A fitted model's guesses for materials that may not exist

When Zn0.5625Cd0.4375Se0.375Te0.625/AlP0.125Sb0.875 on GaSb(110) is calculated with ML-HSE06 with spin–orbit coupling (remark: this method failed a lab check), the hole barrier from the first layer into the second is -0.58 eV. We ran ML-DFT (r2SCAN) on Rb2LiGd4AgS8 in P1 (remark: without LO-TO splitting) and found that its top optical phonon is 318 cm-1. We ran ML-DFT (r2SCAN) on Y2OS2 in Pnma (remark: without LO-TO splitting) and found that its top optical phonon is 546 cm-1. We ran ML-DFT (r2SCAN) on CaLa5ScSn4W14 in P3m1 and found that its plasma frequency is 2.55 eV.